Crystal  Space group  Theory  Remark  Result
triclinic Ac8H20Br2CoO6  #2  ML-r2SCAN+rVV10  -  estimated Eg^dir 1.55 eV
orthorhombic CaFe(TeO3)Cl2  #62  ML-r²SCAN  -  electron effective mass along [001] 8.4 m_0
rhombohedral Ba2TlGdO6  #148  ML-r²SCAN  -  vibrational Helmholtz energy A_vib at 200 K 21.2 meV atom⁻¹
tetragonal YMnCdGe2  #119  ML-r²SCAN  -  intensity reflection coefficient at 650 nm 48.8 %
orthorhombic Sr2RhIrGa4  #38  ML-r²SCAN  -  cohesive energy of the solid 4.08 eV per atom
rhombohedral AlZn4In3Sb4Se4  #160  ML-r²SCAN  -  maximum effective transverse piezoelectric stress constant of a clamped thin film 0.087 C/m2
AlGaN2(0001)–HfGe interface  -  ML-r2SCAN with HSE06 band edges  this method failed a lab check  Schottky barrier Φp 2.88 eV
BaCu(CO3)2  C2/c  ML-r²SCAN  -  ZPVE 99 meV atom⁻¹